This document contains no calculations or measurements, only machine-learned estimates of what each named method would give. Some random noise has been added.

With estimated HSE06, the pair binding energy (energy of the isolated neutral defects minus that of the neutral pair) for Ni occupying one Ge site paired with Zn at an interstitial site at nearest-neighbour distance in SiGe (F-43m) is 2.31 eV.
The short answer is that the estimated r2SCAN energy of segregation (dopant at the optimal interface site minus dopant in the semiconductor) for the B-on-Si substitution placed at the NbPt2-on-SiGe(110) interface (remark: an idealized interface) is about -0.79 eV.
Modelling interstitial B attached to the Te4V cluster in Si (Fd-3m) with estimated HSE06, one finds that the trap binding energy (last interstitial only, all species neutral, positive if trapped) is 0.7 eV.
Modelling a single Au interstitial with Hf at a site normally held by Ge as its nearest neighbour in Ge (Fd-3m) (remark: all defects neutral) with estimated HSE06, one finds that the pairwise binding energy is 2.5 eV.
According to estimated HSE06, the defect-pair binding energy for the first-neighbour pair formed by Sr at a site normally held by Be and F at a site normally held by O in BeO (P63mc) (remark: all defects neutral) equals 1.5 eV.
Estimated segregation energy (energy change on moving the dopant from inside the semiconductor to its most stable interface site) for an interstitial Pd atom at the boundary between SiGe(110) and a film of NiGe (remark: an idealized interface) (estimated r2SCAN): about -1.43 eV.
The best-site segregation energy obtained with estimated r2SCAN for the Ta_i defect at an interface site in the amorphous La0.8Si0.2O1.6/Si(001) stack (remark: an idealized interface; a learned potential made the glass) is about -0.3 eV.
If you need the work of adhesion (energy per area to part the interface into relaxed surfaces, leaving the impurity where the energy is lower) for an interface holding an amount of Zr equivalent to 1.18 ML between Na(110) and LaAlO3(10-10) (rhombohedral perovskite structure) (remark: this method failed a lab check: a work of adhesion's change between two substrates), estimated r2SCAN+rVV10 gives 0.9 J/m2.
The estimated HSE06 data give the defect-pair binding energy (all species neutral, positive for attraction) for a pair of adjacent defects in Si2N2O comprising Au substituting for N and a single Ag interstitial as about 3.12 eV.
For the work of separation after relaxation for Co(0001) deposited over 9.6 atoms/nm² of H on Al-ended LiAlO2(101) (γ-LiAlO2 structure) (remark: not checked against measurements), the estimated r2SCAN value is 0.8 J/m2.
With estimated r2SCAN, the segregation energy for the Pt_i defect placed at the RhO2 (relaxed from COD 1538934)-on-SiGe(001) interface (remark: an idealized interface) is about -2.09 eV.
System: an extra Co atom between lattice sites at the boundary between Si(111) and a film of PtGa2 (fluorite type) (remark: an idealized interface); functional: estimated r2SCAN; segregation energy (final minus initial energy as the dopant leaves the semiconductor interior for the best interface site): -1.43 eV.
The table lists the estimated HSE06 binding energy (energy released when two neutral defects form a neutral pair) for monolayer MoSe2 with Sb at a site normally held by Se sitting right next to substitutional H on the Se site as 0.8 eV.
When a complex of a single Ni interstitial and a single Mg atom replacing In at nearest-neighbour separation in zinc-blende InP is treated with estimated HSE06, the neutral-pair binding energy (positive when the pair is more stable than its separate neutral parts) is about 1.3 eV.
In this work, the binding energy for Y2O3 with Li substituting for Y sitting right next to a single Hf interstitial (remark: all defects neutral) at the estimated HSE06 level is 8.25 eV.
In estimated r2SCAN, the interfacial segregation energy associated with an interstitial Na atom at an interface site in the Ca/Si(001) stack (remark: an idealized interface) is about -1.14 eV.
The estimated HSE06 result for the trap binding energy (last interstitial only, all species neutral, positive if trapped) of the defect in Ge (Fd-3m) made by adding a single N interstitial to the Zn3V cluster is 3.5 eV.
